Rough figures, taken from calculations and perturbed at random

monoclinic HfO2 [P21/c], Mg on Hf's site next to interstitial Li by approximate HSE06 (remark: the host may rearrange around Mg_Hf–Li_i(+1)) → ε(-1/+1) − E$_{v}$ 0.88 eV
silicon carbide (SiC) [No. 186], bromine hopping between interstitial positions, 4H, charge state -1 by approximate r2SCAN → migration barrier within the (0 0 1) plane 1.13 eV
θ-Al2O3 [C2/m], Ga on Al's site next to a vacancy of Al by approximate HSE06 (remark: the host may rearrange around v_Al(+1)) → E$_{b}$ for Ga$_{\mathrm{Al}}^{×}$ + V$_{\mathrm{Al}}^{•}$ -> (Ga$_{\mathrm{Al}}$-V$_{\mathrm{Al}}$)$^{•}$ (isolated defects minus complex) -0.44 eV
silica (SiO$_{2}$) [No. 154], nitrogen hopping between interstitial positions, α-quartz, charge state -3 by approximate r2SCAN (remark: r2SCAN's barrier changed by +0.39 eV from the smaller supercell to the larger, so it may not be converged in the cell's size; In r2SCAN another form that isn't compact lies up to 0.2 eV below the one that the barrier counts from; The lowest form's or the saddle's largest moves, in the smaller cell and then in HSE06, add up to over 0.8 Å, so HSE06's value is less sure) → E$_{m}$ (3D) 1.85 eV
alpha-gallium nitride, magnesium–fluorine defect pair (Mg$_{\mathrm{Ga}}$–F$_{\mathrm{i}}$) by approximate HSE06 (remark: Mg_Ga–F_i can rearrange into a lower defect; F_i can rearrange into a lower defect) → E$_{b}$ for neutral pair from neutral constituents (isolated defects minus complex) 1.32 eV
diamond cubic silicon [No. 227], vacancy–fluorine defect pair (V$_{\mathrm{Si}}$–F$_{\mathrm{i}}$) by approximate HSE06 → E$_{b}$ for V$_{\mathrm{Si}}$′ + F$_{\mathrm{i}}^{•}$ -> (V$_{\mathrm{Si}}$-F$_{\mathrm{i}}$)$^{×}$ (isolated defects minus complex) 2.29 eV
HZO (HfZrO$_{4}$) [No. 7], magnesium–titanium defect pair (Mg$_{\mathrm{Hf}}$–Ti$_{\mathrm{Hf}}$), an ordered alloy by approximate HSE06 (remark: the host may rearrange around Mg_Hf–Ti_Hf(+2); the host may rearrange around Mg_Hf–Ti_Hf(+1)) → E$_{c}$ − ε(+1/+2) 5.29 eV
monoclinic gallium oxide, carbon–gallium defect pair (C$_{\mathrm{O}}$–Ga$_{\mathrm{i}}$) by approximate HSE06 → E$_{b}$ for C$_{\mathrm{O}}^{×}$ + Ga$_{\mathrm{i}}^{•}$ -> (C$_{\mathrm{O}}$-Ga$_{\mathrm{i}}$)$^{•}$ (isolated defects minus complex) 3.26 eV